# ML estimates (not calculations)

NbN(100)–ML α-In2Se3 (octahedral In down) interface by ML-r²SCAN+rVV10 → unrelaxed work of separation 1.88 J/m²
TaSe2–ML BiOBr interface by ML-r²SCAN+rVV10 → unrelaxed work of separation 0.23 J/m²
ZrSiTe–ML GaS interface by ML-r²SCAN+rVV10 → unrelaxed work of separation 0.24 J/m²
VS2–ML h-BN interface by ML-r²SCAN+rVV10 → unrelaxed work of separation 0.30 J/m²
TiS2–ML MoSi2N4 interface by ML-r²SCAN+rVV10 → unrelaxed work of separation 0.29 J/m²
monolayer MoSSe (S side down) on Al(100) by ML-r²SCAN+rVV10 → unrelaxed work of separation 0.49 J/m²
monolayer MoS2 on NiTe2 by ML-r²SCAN+rVV10 → unrelaxed work of separation 0.30 J/m²
Ir(111)–ML GeS interface by ML-r²SCAN+rVV10 → unrelaxed work of separation 2.16 J/m²